Predictions of a model fitted to DFT for real and hypothetical materials

ML-r2SCAN meta-GGA gives O3 Sb1 Sc1 (R3m, No. 160) a hole effective mass in the ab plane of 2.10 mₑ.